Surrogate-model predictions for known or invented materials.

Calculations on the (001) surface of Rb3ReO5 [P212121] with ML-r²SCAN yield a γ_surf of 0.23 J/m².
With ML-r2SCAN+rVV10, we obtain for Cd6Sn2NF [Fm-3m] an estimated band gap of 0.00 eV.
Calculations on Ga on Cd's site in CdGa4Sb4Se [R3m] with ML-r2SCAN+rVV10 with HSE06 band edges (remark: further charges may be stable) yield a trap level E_t − E_v (+1/0) of 0.79 eV.
Calculations on BiPO4 (10-10) on top of NiAl (110) with ML-r2SCAN+rVV10 (remark: this method failed a lab check) yield an ideal work of separation (W_sep) of 0.91 J/m².
Calculations on a ZrSi2/AlGaN2 (10-10) Schottky contact with ML-r²SCAN yield an interfacial energy per unit area (γ_int) of 0.87 J/m².
Calculations on a NbPd3/6H-SiC (0001) Schottky contact with ML-r²SCAN yield an interfacial energy per unit area (γ_int) of 1.28 J/m².
With ML-r2SCAN on a learned potential's paths, we obtain for Sr migration by the vacancy mechanism in Sr4PdO6 [R-3c] (charge: 2, path: the easiest) a diffusion energy barrier of 1.40 eV.
Calculations on the rubidium tin fluoride Rb2SnF6 [P-3m1, No. 164] with ML-HSE yield a high-frequency dielectric constant of 2.06.
With ML-r²SCAN, we obtain for the (112) facet of F8KSbSr2 [I4/mmm, No. 139] a γ_surf of 0.32 J/m².
With ML-r2SCAN, quasi-harmonic to first order, we obtain for C4Nd3Rh3Sb9Y2 [Immm, No. 71] an average linear CTE at 300 K (r2SCAN) of 10.7 10⁻⁶/K.
Calculations on Ca2H6MgO6 [P21/c, No. 14] with ML-r²SCAN yield a total (electronic + ionic) dielectric constant of 11.7.
Calculations on intermetallic CaYIrPd [F-43m, No. 216] with ML-r²SCAN yield a ħω_p of 3.59 eV.
Calculations on Ba6Ca2Mg9O20Sc2 [Pnnm, No. 58] with ML-r²SCAN yield an average LTC at 300 K excluding isotope scattering, from r2SCAN Boltzmann transport calculations of 3.16 W/(m K).
With ML-r2SCAN+rVV10 with HSE06 band edges, we obtain for the Na (110)–GaN (11−20) interface a Schottky barrier height for electrons of 0.88 eV.
Calculations on the (Zn_Rh + Rh_Zn) defect complex in intermetallic HfRh4Zn2Ga [P4/mmm, No. 123] (charge: 0) with ML-r²SCAN yield an antisite pair formation energy (nearby sites) of 1.85 eV.
Calculations on GeP2Te2 [I41md, No. 109] with ML-r²SCAN yield a shear elastic modulus of 16.6 GPa.
With ML-r²SCAN, we obtain for the (10-12) facet of intermetallic NiPdGa [P63/mmc, No. 194] an electron work function of 4.72 eV.
Calculations on the Sb (01-12)–1L-SnSe interface with ML-r2SCAN+rVV10 with HSE06 band edges (remark: this method failed a lab check) yield a Schottky barrier height for electrons of 0.85 eV.
Calculations on intermetallic La2Ir2Sn [Immm, No. 71] with ML-r²SCAN yield an estimated band gap of 0.00 eV.
Calculations on the Be (0001)–LiCl (110) interface with ML-r2SCAN+rVV10 (remark: this method failed a lab check) yield a separation work of 0.32 J/m².
Calculations on a vacancy on the O sublattice in O3Rb2Te [P-3, No. 147] with ML-DD-RSH-CAM (remark: further charges may be stable) yield a trap level E_t − E_v (0/-1) of 6.02 eV.
Calculations on the lithium magnesium fluoride LiMgF6 [P-1, No. 2] with ML-r2SCAN+U+rVV10 yield a compression modulus of 35.9 GPa.
With ML-HSE, we obtain for the (110) surface of GeSiO4 [I-4] (from the bulk band edges) an ionization potential (IP) of 10.93 eV.
Calculations on the (201) surface of La2Ni2Cd [P4/mbm] with ML-r²SCAN yield a carbon adsorption energy calculated with the r²SCAN functional of 2.27 eV.
With ML-r²SCAN, we obtain for amorphous Si83Y17 oxynitride with 9% N (remark: a learned potential made the glass) a formation energy per atom of -2.85 eV per atom.
Calculations on amorphous Ni52Fe34B9Nb5 with ML-r²SCAN (remark: a learned potential made the glass) yield a material density of 8.28 g/cm³.
Calculations on N6P3Ti [P21, No. 4] with ML-r2SCAN+rVV10 yield a shear elastic modulus of 94 GPa.
Calculations on the rubidium sodium hydride Rb3NaH8 [I-42m, No. 121] with ML-r²SCAN yield a CBM effective mass of 0.94 m₀.
With ML-r2SCAN+rVV10, we obtain for Cu2O (111) on top of Ta2O5 (110), lattice match 2 (remark: this method failed a lab check) an ideal work of separation (W_sep) of 1.35 J/m².
With ML-r²SCAN, we obtain for intermetallic LaNiIn [P21/m, No. 11] a resistivity ρ at 300 K of 85 uOhm cm.
Calculations on the magnesium beryllium selenide Mg2BeSe3 [Cc, No. 9] with ML-r2SCAN+rVV10 yield an average LTC at 300 K excluding isotope scattering, from r2SCAN Boltzmann transport calculations of 15.9 W/(m K).
Calculations on Br2H13N3OP9 [P-1, No. 2] with ML-r2SCAN+rVV10 yield an estimated band gap of 2.65 eV.